## a-(Y2O3)0.326(Al2O3)0.225(HfO2)0.45
ML-r²SCAN+rVV10 results
remark: a learned potential made the glass
Young's modulus: 130 GPa

## a-(La2O3)0.562(ZrO2)0.438
ML-r²SCAN+rVV10 results
remark: a learned potential made the glass
Young's modulus: 90 GPa

## Ca77Cu23 metallic glass
ML-DFT-r2SCAN results
remark: a learned potential made the glass; the modulus is about 15% above a fully relaxed glass's
Young's modulus: 20.4 GPa

## a-Al48As26Se26
ML-r²SCAN+rVV10 results
remark: a learned potential made the glass
Young's modulus: 57 GPa

## a-Hf0.9Zr0.06Si0.04O0.979N0.68
ML-r²SCAN+rVV10 results
remark: a learned potential made the glass
Young's modulus: 163 GPa

## a-Ge4Sb18P16Se62
ML-r²SCAN+rVV10 results
remark: a learned potential made the glass
Young's modulus: 17.4 GPa

## a-(Ga2O3)0.598(Ta2O5)0.187(ZnO)0.214
ML-r²SCAN+rVV10 results
remark: a learned potential made the glass
Young's modulus: 100 GPa

## a-Zr0.71La0.23Al0.06O0.908N0.631
ML-r²SCAN+rVV10 results
remark: a learned potential made the glass
Young's modulus: 122 GPa

## amorphous Ti59Hf25Ta16 oxide
ML-r²SCAN+rVV10 results
remark: a learned potential made the glass
Young's modulus: 123 GPa

## a-(SnO2)0.612(CaO)0.316(ZrO2)0.051(In2O3)0.02
ML-r²SCAN+rVV10 results
remark: a learned potential made the glass
Young's modulus: 106 GPa

## amorphous Zn55Al19Mo14Ga12 oxide
ML-r²SCAN+rVV10 results
remark: a learned potential made the glass
Young's modulus: 89 GPa

## amorphous Ga42Sb19Te39
ML-r²SCAN+rVV10 results
remark: a learned potential made the glass
Young's modulus: 39.2 GPa

## a-La0.93Ca0.07O0.629N0.558
ML-r²SCAN+rVV10 results
remark: a learned potential made the glass
Young's modulus: 63 GPa

## a-(Ga2O3)0.554(In2O3)0.232(SiO2)0.214
ML-r²SCAN+rVV10 results
remark: a learned potential made the glass
Young's modulus: 106 GPa

## a-(BaO)0.684(La2O3)0.276(Al2O3)0.039
ML-r²SCAN+rVV10 results
remark: a learned potential made the glass
Young's modulus: 49.6 GPa

## a-(HfO2)0.826(B2O3)0.087(SiO2)0.087
ML-r²SCAN+rVV10 results
remark: a learned potential made the glass
Young's modulus: 129 GPa

## a-Ta66N34
ML-DFT-r2SCAN results
remark: a learned potential made the glass; the modulus is about 15% above a fully relaxed glass's
Young's modulus: 232 GPa

## a-Ga44Bi29Te27
ML-r²SCAN+rVV10 results
remark: a learned potential made the glass
Young's modulus: 39.5 GPa

## a-(SnO2)0.52(ZnO)0.29(MgO)0.19
ML-r²SCAN+rVV10 results
remark: a learned potential made the glass
Young's modulus: 122 GPa

## a-(ZrO2)0.552(B2O3)0.149(TeO2)0.299
ML-r²SCAN+rVV10 results
remark: a learned potential made the glass
Young's modulus: 76 GPa

## amorphous Zn76In14Ge10 oxide
ML-r²SCAN+rVV10 results
remark: a learned potential made the glass
Young's modulus: 91 GPa

## amorphous Si73K19Ti8 oxide
ML-r²SCAN+rVV10 results
remark: a learned potential made the glass
Young's modulus: 47.5 GPa

## a-Ga27Ge8Se65
ML-r²SCAN+rVV10 results
remark: a learned potential made the glass
Young's modulus: 27.0 GPa

## a-(Y2O3)0.8(Li2O)0.12(B2O3)0.08
ML-r²SCAN+rVV10 results
remark: a learned potential made the glass
Young's modulus: 105 GPa

## a-(Al2O3)0.468(ZrO2)0.387(Y2O3)0.145
ML-r²SCAN+rVV10 results
remark: a learned potential made the glass
Young's modulus: 137 GPa

## a-Si19Te71Se10
ML-r²SCAN+rVV10 results
remark: a learned potential made the glass
Young's modulus: 16.3 GPa

## a-(Nb2O5)0.485(B2O3)0.456(SiO2)0.058
ML-r²SCAN+rVV10 results
remark: a learned potential made the glass
Young's modulus: 54 GPa

## amorphous Te66Bi29Ti5 oxide
ML-r²SCAN+rVV10 results
remark: a learned potential made the glass
Young's modulus: 43.4 GPa

## Co51Ga23Ni18B8 metallic glass
ML-DFT-r2SCAN results
remark: a learned potential made the glass; the modulus is about 15% above a fully relaxed glass's
Young's modulus: 131 GPa

## a-(In2O3)0.325(B2O3)0.301(TeO2)0.374
ML-r²SCAN+rVV10 results
remark: a learned potential made the glass
Young's modulus: 67 GPa

## a-Sb33Te18Se49
ML-r²SCAN+rVV10 results
remark: a learned potential made the glass
Young's modulus: 20.0 GPa

## a-Si0.87P0.13O1.827N0.159
ML-r²SCAN+rVV10 results
remark: a learned potential made the glass
Young's modulus: 76 GPa